Surrogate-model predictions

Crystal; Functional; Remark; Work of separation [J m-2]
V₆Si₅(110)/NbIr(101) interface; ML-predicted r²SCAN+rVV10; -; 4.37
LaZn(110)/β-Co(111) interface; ML-predicted r²SCAN+rVV10; -; 3.15
HfW₂(111)/Ge₂As₂Te₅(0001) interface; ML-predicted r²SCAN+rVV10; this method failed a lab check: work of separation; 2.67
Cu₂HgSiS₄(010)/SrCuAs(0001) interface; ML-predicted r²SCAN+rVV10; -; 0.96